ML estimates for real and hypothetical materials (not simulated directly).

[ML-r2SCAN+rVV10 with HSE06 band edges] monolayer BiOI on Ti3C2Cl2 (remark: this method failed a lab check): electron barrier height = -0.1 eV
[ML-r2SCAN+rVV10] P41212 SiO2(100) on I4/mmm MoSi2(001) (remark: this method failed a lab check): work of separation W_sep = 2.5 J m-2
[ML-r2SCAN] Sc6SnTe (R32): bare plasma frequency ωpl = 1.8 eV
[ML-r2SCAN with HSE06 band edges] Ga₂AsP (R3m), substitutional Mg impurity at the Ga site (remark: further charges may be stable): charge-state transition level (0/−1) referenced to the VBM = 0.0 eV
[ML-DD-RSH-CAM] BaLi2MgV2O8 (P-3), Si on V's site (remark: further charges may be stable): charge-state transition level (0/−1) referenced to the VBM = 2.7 eV
[ML-r2SCAN] Mg₅Zn₃In₃ (1 -1 1) (P1): electron work function = 3.9 eV
[ML-r2SCAN, from the Fermi surface] ZrNiZn₄ (R3m): average unscreened plasma frequency = 3.1 eV
[ML-r2SCAN] LaYAuSi₃ (Fmmm): bare plasma frequency ωpl = 2.9 eV